CaFe5 (C2/m)
functional: ML-r2SCAN meta-GGA
modulus of rigidity (G): 46.0 GPa

CsAuZn2 (R3m)
functional: ML-r2SCAN meta-GGA
modulus of rigidity (G): 11.7 GPa

Mn3MoNRe6 (P63mc)
functional: ML-r2SCAN meta-GGA
modulus of rigidity (G): 135 GPa

NbAl3Si2Ni4Ag (P4/nmm)
functional: ML-r2SCAN meta-GGA
modulus of rigidity (G): 66 GPa

Mo2NbW5 (I4/mmm)
functional: ML-r2SCAN meta-GGA
modulus of rigidity (G): 140 GPa

Nd5O16P4 (P-1)
functional: ML-r2SCAN meta-GGA
modulus of rigidity (G): 46.0 GPa

N8YZr5 (C2/m)
functional: ML-r2SCAN meta-GGA
modulus of rigidity (G): 87 GPa

Ag3Ba2Bi4In (P-4m2)
functional: ML-r²SCAN+rVV10
modulus of rigidity (G): 15.4 GPa

LiMn2O8P2 (P21)
functional: ML-r²SCAN+U
modulus of rigidity (G): 34.7 GPa

CoGeTi (F-43m)
functional: ML-r2SCAN meta-GGA
modulus of rigidity (G): 60 GPa

Ag12ZnAl6 (R-3)
functional: ML-r2SCAN meta-GGA
modulus of rigidity (G): 33.6 GPa

Al2Ga2Hg (R-3m)
functional: ML-r²SCAN+rVV10
modulus of rigidity (G): 15.5 GPa

Bi2Mg3O18P3ScSr3 (Pc)
functional: ML-r2SCAN meta-GGA
modulus of rigidity (G): 59 GPa

RbCu7Ge8 (P-3m1)
functional: ML-r²SCAN+rVV10
modulus of rigidity (G): 32.0 GPa

AlInLa (Cmcm)
functional: ML-r2SCAN meta-GGA
modulus of rigidity (G): 38.3 GPa

IrSbSi (Aem2)
functional: ML-r2SCAN meta-GGA
modulus of rigidity (G): 96 GPa